Estimated by a model fitted to DFT

According to ML-estimated HSE06, a defect pair of Na on the Sn site and Si on the Sn site (NaSn–SiSn) in rutile SnO2 (remark: shallow levels aren't counted) has an E(-1/0) - E_VBM of 0.96 eV.
At the ML-HSE06 level, Mg on Ti's site next to Na on Ti's site in anatase TiO2 [I41/amd] shows an association energy (Mg_Ti[-2] + Na_Ti[-3] → (Mg_Ti–Na_Ti)[-5], energy released on pairing) of -0.6 eV.
At the ML-predicted HSE06 level, a defect pair of Si on the Hf site and interstitial Ni (Si_Hf–Ni_i) in monoclinic HfO2 [P2_1/c] shows an association energy (Si_Hf[0] + Ni_i[+2] → (Si_Hf–Ni_i)[+2], energy released on pairing) of 1.31 eV.
According to ML-HSE06, In on Si's site next to interstitial vanadium (V, which isn't a vacancy) in diamond cubic Si [Fd-3m] has an association energy (neutral defects, energy released on pairing) of 1.54 eV.
According to estimated HSE06, Al on Ge's site next to Fe on Ge's site in rutile GeO2 [P42/mnm] has an association energy (Al_Ge[0] + Fe_Ge[+1] → (Al_Ge–Fe_Ge)[+1], energy released on pairing) of 0.81 eV.
According to ML-estimated HSE06, a defect pair of N on the P site and interstitial Cr (N_P–Cr_i) in zinc blende InP [F-43m] (remark: shallow levels aren't counted) has an E(0/+1) - E_VBM of 0.98 eV.
According to ML-predicted HSE06, a defect pair of Se on the Te site and interstitial Cl (Se_Te–Cl_i) in cubic ZnTe [F-43m] (remark: shallow levels aren't counted) has an E(-1/+1) - E_VBM of 0.55 eV.
According to ML-estimated HSE06, Ge interstitial migration in α-quartz SiO2 [P3_221] (4+ charge state) has a migration barrier of 0.56 eV.
At the ML-predicted HSE06 level, a defect pair of a N-on-B antisite and a vacancy on the B sublattice (NB–VB) in h-BN shows an association energy (N_B[0] + V_B[-3] → (N_B–V_B)[-3], energy released on pairing) of 0.94 eV.
According to surrogate HSE06, a defect pair of Br on the S site and Ge on the Mo site (BrS–GeMo) in molybdenite (MoS2) [P6_3/mmc] (remark: shallow levels aren't counted) has an E(-1/0) - E_VBM of 0.28 eV.
At the surrogate HSE06 level, diffusion of the Sb_Al-V_Al complex in θ-Al2O3 [C2/m] (1- charge state) shows a migration barrier of 3.22 eV.
According to surrogate HSE06, a defect pair of C on the S site and Ca on the W site (CS–CaW) in tungstenite (WS2) [P6_3/mmc] has an association energy (Fermi energy at the conduction band edge, energy released on pairing) of -0.67 eV.